Values estimated by a neural network (not first-principles results):

Q: What does ML-r2SCAN give for amorphous iron-lanthanum-boron (63 at.% Fe, 19 at.% La and 18 at.% B) (remark: a learned potential made the glass; the modulus is about 15% above a fully relaxed glass's)?
A: The elastic modulus is 80 GPa.

Q: What does ML-r²SCAN+rVV10 give for melt-quenched amorphous Ca₃₁.₅Al₁₁Zr₃.₂O₅₄.₃ (remark: a learned potential made the glass)?
A: The elastic modulus is 83 GPa.

Q: What does ML-r2SCAN give for amorphous cobalt-iron-silicon (62 at.% Co, 10 at.% Fe and 28 at.% Si) (remark: a learned potential made the glass; the modulus is about 15% above a fully relaxed glass's)?
A: The elastic modulus is 179 GPa.

Task: estimate the ML-r2SCAN result for amorphous iron-hafnium-boron (78 at.% Fe, 17 at.% Hf and 5 at.% B) (remark: a learned potential made the glass; the modulus is about 15% above a fully relaxed glass's).
Answer: elastic modulus 131 GPa

Q: What does ML-r²SCAN+rVV10 give for melt-quenched amorphous Al₂₇.₂Mg₈.₂B₃.₇Ti₂.₁O₅₈.₈ (remark: a learned potential made the glass)?
A: The elastic modulus is 133 GPa.

Q: What does ML-r²SCAN+rVV10 give for melt-quenched amorphous germanium-arsenic-selenium-sulfur (23 at.% Ge, 34 at.% As, 9 at.% Se and 34 at.% S) (remark: a learned potential made the glass)?
A: The elastic modulus is 23.5 GPa.

Task: estimate the ML-r²SCAN+rVV10 result for melt-quenched amorphous zinc-calcium-boron-hydrogen (38 at.% Zn, 17 at.% Ca, 17 at.% B and 28 at.% H, ρ = 2.616 g/cm³) (remark: a learned potential made the glass).
Answer: elastic modulus 120 GPa

Task: estimate the ML-r²SCAN+rVV10 result for melt-quenched amorphous Ga₂₁.₁Zr₁₁.₄W₃.₂O₆₄.₂ (remark: a learned potential made the glass).
Answer: elastic modulus 104 GPa

Task: estimate the ML-r²SCAN+rVV10 result for amorphous As12In13Te29Se46 (remark: a learned potential made the glass).
Answer: elastic modulus 21.1 GPa

Task: estimate the ML-r²SCAN+rVV10 result for amorphous Ba71Si29 oxide (remark: a learned potential made the glass).
Answer: elastic modulus 45.8 GPa

Task: estimate the ML-r²SCAN+rVV10 result for amorphous Ge32Sb34Se34 (remark: a learned potential made the glass).
Answer: elastic modulus 31.9 GPa

Task: estimate the ML-r²SCAN+rVV10 result for amorphous bismuth-magnesium-silver (45 at.% Bi, 35 at.% Mg and 20 at.% Ag) (remark: a learned potential made the glass).
Answer: elastic modulus 41.8 GPa

Task: estimate the ML-r²SCAN+rVV10 result for melt-quenched amorphous Si₃₁.₂La₈.₃O₃₁.₄N₂₉ (remark: a learned potential made the glass).
Answer: elastic modulus 124 GPa

Q: What does ML-r2SCAN give for amorphous cobalt-iron-boron (58 at.% Co, 31 at.% Fe and 11 at.% B) (remark: a learned potential made the glass; the modulus is about 15% above a fully relaxed glass's)?
A: The elastic modulus is 163 GPa.

Task: estimate the ML-r²SCAN+rVV10 result for a-Te–O–N (38.1 at.% Te, 33.4 at.% O and 28.5 at.% N) (remark: a learned potential made the glass).
Answer: elastic modulus 40.2 GPa

Task: estimate the ML-r²SCAN+rVV10 result for melt-quenched amorphous tantalum-silicon (48 at.% Ta and 52 at.% Si) (remark: a learned potential made the glass).
Answer: elastic modulus 190 GPa

Q: What does ML-r²SCAN+rVV10 give for amorphous As29Ge14Se32Te25 (remark: a learned potential made the glass)?
A: The elastic modulus is 17.9 GPa.

Q: What does ML-r²SCAN+rVV10 give for amorphous Si54Mg21W14B11 oxynitride with 50% N (remark: a learned potential made the glass)?
A: The elastic modulus is 135 GPa.

Task: estimate the ML-r²SCAN+rVV10 result for amorphous Si45Se22Te33 (remark: a learned potential made the glass).
Answer: elastic modulus 24.3 GPa

Q: What does ML-r²SCAN+rVV10 give for melt-quenched amorphous arsenic-antimony-selenium (58 at.% As, 15 at.% Sb and 27 at.% Se) (remark: a learned potential made the glass)?
A: The elastic modulus is 23.2 GPa.

Task: estimate the ML-r²SCAN+rVV10 result for melt-quenched amorphous Si₂₅.₄Y₄.₃P₃.₇O₆₆.₆ (remark: a learned potential made the glass).
Answer: elastic modulus 65 GPa

Q: What does ML-r2SCAN give for amorphous cobalt-aluminum-boron (79 at.% Co, 7 at.% Al and 14 at.% B) (remark: a learned potential made the glass; the modulus is about 15% above a fully relaxed glass's)?
A: The elastic modulus is 165 GPa.

Q: What does ML-r²SCAN+rVV10 give for melt-quenched amorphous germanium-silicon-tellurium (28 at.% Ge, 15 at.% Si and 57 at.% Te) (remark: a learned potential made the glass)?
A: The elastic modulus is 23.3 GPa.

Q: What does ML-r²SCAN+rVV10 give for amorphous Si37Zr29Mo28Y6 oxide (remark: a learned potential made the glass)?
A: The elastic modulus is 66 GPa.